Surrogate-model predictions

zinc-blende gallium monoarsenide, complex formed by substitutional copper on the gallium site and substitutional sodium on the gallium site (Cu_{Ga}–Na_{Ga}) / estimated HSE06 (remark: shallow levels aren't counted) / transition level above valence band (0/-1) 0.22 eV
C (Fd-3m), Be on C's site next to interstitial O / ML-HSE06 / binding energy (positive if they attract) (Fermi level at the valence band's top) 4.58 eV
diamond-cubic Ge (Fd-3m), F on Ge's site next to N on Ge's site / ML-HSE06 (remark: shallow levels aren't counted) / transition level below conduction band (+2/+1) 0.51 eV
beta-gallium sesquioxide, complex formed by substitutional hafnium on the gallium site and interstitial iron (Hf_{Ga}–Fe_{i}) / ML-HSE06 (remark: shallow levels aren't counted) / transition level above valence band (+2/+1) 3.23 eV
TiO2 (P42/mnm), P migration by the interstitial mechanism, rutile, charge +3 / ML-estimated r²SCAN / migration barrier 1.24 eV
zinc-blende boron monoarsenide, gold interstitial migration, +1 charge state / ML-r²SCAN / migration barrier 1.19 eV
cubic Sc2O3 (Ia-3), C on Sc's site next to Mn on Sc's site / ML-HSE06 (remark: shallow levels aren't counted) / transition level above valence band (+3/+2) 0.81 eV
wurtzite zinc monoxide, complex formed by substitutional fluorine on the oxygen site and interstitial chromium (F_{O}–Cr_{i}) / estimated HSE06 (remark: shallow levels aren't counted) / transition level below conduction band (+4/+3) 2.34 eV